* hexagonal Ge4B3AsSe8 (space group P6_3mc), at 300 K: ML-r2SCAN+rVV10 four-phonon scattering as a percentage of all scattering of heat-carrying phonons 6.8
* orthorhombic In16Ag4Se9S3 (space group C222_1), at 300 K: ML-r2SCAN meta-GGA four-phonon scattering as a percentage of all scattering of heat-carrying phonons 21.5
* orthorhombic SrMn9Zn4Te2O24 (space group Pbcm), at 300 K: ML-r2SCAN+U four-phonon scattering as a percentage of all scattering of heat-carrying phonons 8.1
* trigonal SrCa2P2 (space group P-3m1), at 300 K: ML-r2SCAN+rVV10 four-phonon scattering as a percentage of all scattering of heat-carrying phonons 6.1
* orthorhombic Ba3YSe7 (space group Imm2), at 300 K: ML-r2SCAN+rVV10 four-phonon scattering as a percentage of all scattering of heat-carrying phonons 7.3
* orthorhombic PbVO3Br (space group Imma), at 300 K: ML-r2SCAN+rVV10 four-phonon scattering as a percentage of all scattering of heat-carrying phonons 16.6
* SbTe2F (space group Cc), at 300 K: ML-r2SCAN meta-GGA four-phonon scattering as a percentage of all scattering of heat-carrying phonons 12.3
* monoclinic Cs2Se2O7 (space group C2/c), at 300 K: ML-r2SCAN meta-GGA four-phonon scattering as a percentage of all scattering of heat-carrying phonons 26.7
* rhombohedral MgPt3(SeO4)6 (space group R3), at 300 K: ML-r2SCAN meta-GGA four-phonon scattering as a percentage of all scattering of heat-carrying phonons 28.8
* Rb4La3YSe8 (space group R-3m), at 300 K: ML-r2SCAN+rVV10 four-phonon scattering as a percentage of all scattering of heat-carrying phonons 9.9
* orthorhombic ZnGa4As4S (space group Imm2), at 300 K: ML-r2SCAN meta-GGA four-phonon scattering as a percentage of all scattering of heat-carrying phonons 10.0
* monoclinic Ba2Ti4O9F2 (space group C2/m), at 300 K: ML-r2SCAN meta-GGA four-phonon scattering as a percentage of all scattering of heat-carrying phonons 7.0
* trigonal In2WO6 (space group P321), at 300 K: ML-r2SCAN meta-GGA four-phonon scattering as a percentage of all scattering of heat-carrying phonons 4.37
* monoclinic Na2TlInS4 (space group P2/m), at 300 K: ML-r2SCAN meta-GGA four-phonon scattering as a percentage of all scattering of heat-carrying phonons 13.2
* tetragonal Ta2SePtSn2 (space group I-42d), at 300 K: ML-r2SCAN meta-GGA four-phonon scattering as a percentage of all scattering of heat-carrying phonons 2.92
* monoclinic BaTaF7 (space group P2_1/m), at 300 K: ML-r2SCAN meta-GGA four-phonon scattering as a percentage of all scattering of heat-carrying phonons 24.2
* orthorhombic PdNiS2 (space group Pmna), at 300 K: ML-r2SCAN meta-GGA four-phonon scattering as a percentage of all scattering of heat-carrying phonons 9.8
* monoclinic Al11Y5O24 (space group C2), at 300 K: ML-r2SCAN meta-GGA four-phonon scattering as a percentage of all scattering of heat-carrying phonons 4.33
* rhombohedral AlGeB21Se33 (space group R32), at 300 K: ML-r2SCAN+rVV10 four-phonon scattering as a percentage of all scattering of heat-carrying phonons 8.4
* orthorhombic HgSO4 (space group Cmcm), at 300 K: ML-r2SCAN+U four-phonon scattering as a percentage of all scattering of heat-carrying phonons 37.1
* trigonal MgCdTe2 (space group P3m1), at 300 K: ML-r2SCAN+rVV10 four-phonon scattering as a percentage of all scattering of heat-carrying phonons 26.3
* monoclinic LaBiF6 (space group P2_1/c), at 300 K: ML-r2SCAN meta-GGA four-phonon scattering as a percentage of all scattering of heat-carrying phonons 17.2
* monoclinic NdNbBi3O8F (space group Pc), at 300 K: ML-r2SCAN meta-GGA four-phonon scattering as a percentage of all scattering of heat-carrying phonons 15.9
* triclinic MnOsO3 (space group P-1), at 300 K: ML-r2SCAN+U four-phonon scattering as a percentage of all scattering of heat-carrying phonons 6.2